the (11-20) Si6As surface (space group No. 148) was studied in ML-r²SCAN, where its workfunction equals 4.76 eV. Within ML-r²SCAN, AuTa/amorphous HfSiO4 (remark: a learned potential made the glass; this method failed a lab check) is found to have a Φm,eff of 4.47 eV. KNbW2Si6N12 (space group No. 189) was studied in ML-r²SCAN, where its predicted band gap Eg equals 1.62 eV. Within ML-r²SCAN, a dilute As solute in Ga (space group P63/mmc) is found to have an impurity solution energy relative to its pure element of 0.44 eV.